Neural-network predictions for known or invented materials (not calculations):

When the point defect Cl(O) in V2Te2O9 [P21/c] (in the growth that favours it most) is calculated with ML-r2SCAN with HSE06 band edges (remark: further charges may be stable), the formation energy with Fermi level at valence band top (charge -1) is 5.17 eV.
We ran ML-r2SCAN+rVV10 with HSE06 band edges on F on Te's site in AgCd2AlTe4 [I-42m] (in the growth that favours it most) (remark: further charges may be stable) and found that its formation energy with Fermi level at valence band top (charge -1) is 3.63 eV.
When the point defect Sb(Sn) in Be7GaAg14Sn7Se8S21 [Cm] (in the growth that favours it most) is calculated with ML-r2SCAN+rVV10 with HSE06 band edges (remark: further charges may be stable), the formation energy with Fermi level at valence band top (charge -1) is 1.34 eV.
When F on Se's site in Ag3SbSe2S2 [C2] (in the growth that favours it most) is calculated with ML-r2SCAN+rVV10 with HSE06 band edges (remark: further charges may be stable), the formation energy with Fermi level at valence band top (charge -1) is 1.83 eV.
When the point defect Co(Mg) in strontium magnesium antimonide (Sr2MgSb2) [Cmc21] (in the growth that favours it most) is calculated with ML-r2SCAN+rVV10 with HSE06 band edges (remark: further charges may be stable), the formation energy with Fermi level at valence band top (charge -1) is 2.04 eV.
When the point defect O(F) in Y3Si2Se3F11 [Cmc21] (in the growth that favours it most) is calculated with ML-r2SCAN with HSE06 band edges (remark: further charges may be stable), the formation energy with Fermi level at valence band top (charge -1) is 2.01 eV.
When the point defect H(i) in sodium sulfide (Na2S) [Fm-3m] (in the growth that favours it most) is calculated with ML-r2SCAN with HSE06 band edges (remark: further charges may be stable), the formation energy with Fermi level at valence band top (charge -1) is 4.41 eV.
We ran ML-r2SCAN with HSE06 band edges on Rh on Zn's site in ZnRh2Se4 [Fd-3m] (in the growth that favours it most) (remark: further charges may be stable) and found that its formation energy with Fermi level at valence band top (charge -1) is 1.51 eV.
When the point defect Dy(Ca) in Ba2CaGe2O7 [P-421m] (in the growth that favours it most) is calculated with ML-r2SCAN with HSE06 band edges (remark: further charges may be stable), the formation energy with Fermi level at valence band top (charge -1) is 6.16 eV.
We ran ML-r2SCAN with HSE06 band edges on Zn vacancy in ZnS [F-43m] (in the growth that favours it most) (remark: further charges may be stable) and found that its formation energy with Fermi level at valence band top (charge -1) is 3.16 eV.
When the point defect P(Si) in NaMg2Si3O8(OH) [P-1] (in the growth that favours it most) is calculated with ML-r2SCAN with HSE06 band edges (remark: further charges may be stable), the formation energy with Fermi level at valence band top (charge -1) is 8.46 eV.
We ran ML-r2SCAN with HSE06 band edges on the point defect Na(Rh) in sodium indium rhodium sulfide (Na2InRhS4) [R-3m] (in the growth that favours it most) (remark: further charges may be stable) and found that its formation energy with Fermi level at valence band top (charge -1) is 2.90 eV.
We ran ML-r2SCAN+rVV10 with HSE06 band edges on the point defect Fe(Ge) in Ga2GeTe [I-42d] (in the growth that favours it most) (remark: further charges may be stable) and found that its formation energy with Fermi level at valence band top (charge -1) is 1.91 eV.
We ran ML-r2SCAN with HSE06 band edges on interstitial H in BaHf(BO3)2 [R-3c] (in the growth that favours it most) (remark: further charges may be stable) and found that its formation energy with Fermi level at valence band top (charge -1) is 5.53 eV.
When the point defect Cl(S) in RbBS3 [P21/c] (in the growth that favours it most) is calculated with ML-r2SCAN+rVV10 with HSE06 band edges (remark: further charges may be stable), the formation energy with Fermi level at valence band top (charge -1) is 3.28 eV.
We ran ML-r2SCAN with HSE06 band edges on the point defect N(S) in Cu2AlBS4 [I-4] (in the growth that favours it most) (remark: further charges may be stable) and found that its formation energy with Fermi level at valence band top (charge -1) is 3.65 eV.
We ran ML-r2SCAN+rVV10 with HSE06 band edges on the point defect Al(Ge) in GeSe2 [Fdd2] (in the growth that favours it most) (remark: further charges may be stable) and found that its formation energy with Fermi level at valence band top (charge -1) is 1.56 eV.
When the point defect Te(i) in barium strontium telluride (BaSr3Te4) [Pm-3m] (in the growth that favours it most) is calculated with ML-r2SCAN+rVV10 with HSE06 band edges (remark: further charges may be stable), the formation energy with Fermi level at valence band top (charge -1) is 4.15 eV.
We ran ML-r2SCAN with HSE06 band edges on the point defect N(Te) in CoGeTe [Pbca] (in the growth that favours it most) (remark: further charges may be stable) and found that its formation energy with Fermi level at valence band top (charge -1) is 5.19 eV.
We ran ML-r2SCAN with HSE06 band edges on the point defect Sc(W) in yttrium tungsten oxide (Y2WO6) [P212121] (in the growth that favours it most) (remark: further charges may be stable) and found that its formation energy with Fermi level at valence band top (charge -1) is 5.36 eV.
We ran ML-r2SCAN with HSE06 band edges on the point defect Sc(Cu) in Cu3SbSe3 [Pnma] (in the growth that favours it most) (remark: further charges may be stable) and found that its formation energy with Fermi level at valence band top (charge -1) is 3.77 eV.
We ran ML-r2SCAN with HSE06 band edges on vanadium on the Y site in YPO4 [I41/amd] (in the growth that favours it most) (remark: further charges may be stable) and found that its formation energy with Fermi level at valence band top (charge -1) is 5.92 eV.
We ran ML-r2SCAN with HSE06 band edges on the point defect F(Se) in enargite-type Cu3PSe4 (in the growth that favours it most) (remark: further charges may be stable) and found that its formation energy with Fermi level at valence band top (charge -1) is 1.86 eV.
When the point defect Ge(In) in indium gallium phosphide (InGaP2) [R3m] (in the growth that favours it most) is calculated with ML-r2SCAN with HSE06 band edges (remark: further charges may be stable), the formation energy with Fermi level at valence band top (charge -1) is 2.79 eV.